Surrogate-model predictions

Formula & Space group & Case & Functional & Result \\
\hline
Si & Fd-3m & W_Si–V_Si complex, q = 0, diamond-cubic & ML-predicted r2SCAN & rate-limiting migration barrier 2.16 eV \\
SiC & P63mc & rhenium hopping via vacancies, 4H, on C's site, paired with a vacancy of C, charge 0 & ML-HSE06 & migration enthalpy 4.78 eV \\